crystal	functional	remark	predicted Tauc gap [eV]
non-crystalline Si0.72Y0.28OxNy (N/(N+O) = 0.51)	ML-r2SCAN with HSE06's shift	a learned potential made the glass; this method failed a lab check	4.60
amorphous Sr93Co7 oxynitride with 30% N	ML-r2SCAN with HSE06's shift	a learned potential made the glass; this method failed a lab check	2.50
amorphous Al63Si29Pd8 oxynitride with 13% N	ML-r2SCAN with HSE06's shift	a learned potential made the glass; this method failed a lab check	4.34
amorphous 75.8SnO2-18.9TiO2-5.3Al2O3 (mol%)	ML-r2SCAN with HSE06's shift	a learned potential made the glass; this method failed a lab check	3.11
amorphous Al72Sb17Hf11 oxide	ML-r2SCAN with HSE06's shift	a learned potential made the glass; this method failed a lab check	4.47
amorphous In24Sb2Ti74	ML-r2SCAN with HSE06's shift	a learned potential made the glass; this method failed a lab check	2.57
non-crystalline Hf0.39Ba0.31Pb0.3O1.39	ML-r2SCAN with HSE06's shift	a learned potential made the glass; this method failed a lab check	3.26
amorphous Hf74B18Ba8 oxide	ML-r2SCAN with HSE06's shift	a learned potential made the glass; this method failed a lab check	5.62
non-crystalline La0.78Bi0.11Ba0.11O1.445	ML-r2SCAN with HSE06's shift	a learned potential made the glass; this method failed a lab check	3.70
non-crystalline Si0.6Ta0.2B0.2OxNy (N/(N+O) = 0.54)	ML-r2SCAN with HSE06's shift	a learned potential made the glass; this method failed a lab check	3.63
non-crystalline Si0.91Sc0.09OxNy (N/(N+O) = 0.44)	ML-r2SCAN with HSE06's shift	a learned potential made the glass; this method failed a lab check	4.68
amorphous Zr80Si15Sc5 oxide	ML-r2SCAN with HSE06's shift	a learned potential made the glass; this method failed a lab check	5.21
amorphous Zr44La29Pb27 oxide	ML-r2SCAN with HSE06's shift	a learned potential made the glass; this method failed a lab check	3.41
non-crystalline Si0.93B0.07O1.965	ML-r2SCAN with HSE06's shift	a learned potential made the glass; this method failed a lab check	8.17
amorphous La36Y26Lu20Zr18 oxide	ML-r2SCAN with HSE06's shift	a learned potential made the glass; this method failed a lab check	5.16
non-crystalline Nb0.7Zr0.3O2.35	ML-r2SCAN with HSE06's shift	a learned potential made the glass; this method failed a lab check	4.24
amorphous Ni57Al43 oxynitride with 31% N	ML-r2SCAN with HSE06's shift	a learned potential made the glass; this method failed a lab check	3.42
non-crystalline Ga0.55Zr0.45O1.725	ML-r2SCAN with HSE06's shift	a learned potential made the glass; this method failed a lab check	4.86
non-crystalline Zn0.43Zr0.37Hf0.12Ta0.08O1.61	ML-r2SCAN with HSE06's shift	a learned potential made the glass; this method failed a lab check	4.75
amorphous P87Y13 oxide	ML-r2SCAN with HSE06's shift	a learned potential made the glass; this method failed a lab check	7.23
amorphous Al76Si24 oxide	ML-r2SCAN with HSE06's shift	a learned potential made the glass; this method failed a lab check	5.86
non-crystalline Sb20Si35Te45	ML-r2SCAN with HSE06's shift	a learned potential made the glass; this method failed a lab check	0.90
non-crystalline Zr0.52Ti0.48O2	ML-r2SCAN with HSE06's shift	a learned potential made the glass; this method failed a lab check	4.23
non-crystalline Ge19Se62Si19	ML-r2SCAN with HSE06's shift	a learned potential made the glass; this method failed a lab check	1.81
amorphous Co63B37 oxide	ML-r2SCAN with HSE06's shift	a learned potential made the glass; this method failed a lab check	3.94
amorphous Mg22Sb27In6Se45	ML-r2SCAN with HSE06's shift	a learned potential made the glass; this method failed a lab check	1.24
non-crystalline Al0.41Ba0.36Zr0.23O1.435	ML-r2SCAN with HSE06's shift	a learned potential made the glass; this method failed a lab check	5.33
non-crystalline Si0.5Al0.26Y0.14B0.1O1.75	ML-r2SCAN with HSE06's shift	a learned potential made the glass; this method failed a lab check	6.61
amorphous Sn19Ge42Te39	ML-r2SCAN with HSE06's shift	a learned potential made the glass; this method failed a lab check	0.28
non-crystalline In26Se59Te15	ML-r2SCAN with HSE06's shift	a learned potential made the glass; this method failed a lab check	1.08
amorphous As26Ga74	ML-r2SCAN with HSE06's shift	a learned potential made the glass; this method failed a lab check	0.91
non-crystalline As60S26Sb14	ML-r2SCAN with HSE06's shift	a learned potential made the glass; this method failed a lab check	0.96